Formula	Functional	Remark	Hole barrier from the first layer into the second [eV]
Al₀.₈₁₂₅Ga₀.₁₈₇₅P/Al₀.₈₇₅Ga₀.₁₂₅As interface on In₀.₁₂₅Ga₀.₈₇₅P(001)	ML-HSE06+SOC	this method failed a lab check	-0.63
In₀.₈₇₅Ga₀.₁₂₅As/GaP₀.₁₂₅Sb₀.₈₇₅ interface on InAs(001)	ML-HSE06+SOC	this method failed a lab check	-0.50
Al₀.₉₃₇₅Ga₀.₀₆₂₅N/In₀.₁₂₅Al₀.₁₈₇₅Ga₀.₆₈₇₅N interface on AlN(0001)	ML-HSE06+SOC	this method failed a lab check	-0.93
In₀.₀₆₂₅Al₀.₉₃₇₅N/Al₀.₇₅Ga₀.₂₅N interface on Al₀.₁₈₇₅Ga₀.₈₁₂₅N(101̄0)	ML-HSE06+SOC	this method failed a lab check	-0.11